Surrogate-model predictions

According to ML-predicted r2SCAN+rVV10, CdCl2(0001) covered by Sn(100) (remark: this method failed a lab check: work of separation) has a W_sep of 0.27 J/m².
At the ML-predicted r2SCAN+rVV10 level, Pnma Pt3Ge2(101) on Pm-3m HfRu(111) shows a W_sep of 3.87 J/m².
At the ML-predicted r2SCAN+rVV10 level, a RuAl(110)/Ti-terminated CaTiO3(010) stack (remark: this method failed a lab check: a work of adhesion's change between two substrates) shows a W_sep of 1.75 J/m².
At the ML-predicted r2SCAN+rVV10 level, P63/mmc Ti3SiC2(0001) on P63/mcm Zr5Si3(0001) shows a W_sep of 4.04 J/m².
According to ML-predicted r2SCAN+rVV10, Pm-3m VRh3(100) on Fd-3m MgIn2S4(100) (remark: this method failed a lab check: work of separation) has a W_sep of 2.42 J/m².
According to ML-predicted r2SCAN+rVV10, Mo3Si(110) covered by Li(110) has a W_sep of 2.5 J/m².
According to ML-predicted r2SCAN+rVV10, a Hf(0001)/Zr-terminated SrZrO3(101) stack (remark: this method failed a lab check: a work of adhesion's change between two substrates) has a W_sep of 2.03 J/m².
According to ML-predicted r2SCAN+rVV10, TiSe(10-10) covered by RuO2(101) has a W_sep of 2.18 J/m².
At the ML-predicted r2SCAN+rVV10 level, TlCl(100) covered by ScSe(100) (remark: this method failed a lab check: work of separation) shows a W_sep of 0.34 J/m².
According to ML-predicted r2SCAN+rVV10, P-6m2 TaN(11-20) on C2/m ZnV2O6(10-1) (remark: this method failed a lab check: work of separation) has a W_sep of 2.53 J/m².
According to ML-predicted r2SCAN+rVV10, AlF3(10-11) covered by NbGe2(0001) (remark: this method failed a lab check: work of separation) has a W_sep of 1.01 J/m².
According to ML-predicted r2SCAN+rVV10, PbClF(001) covered by PbBr2(001) has a W_sep of 0.28 J/m².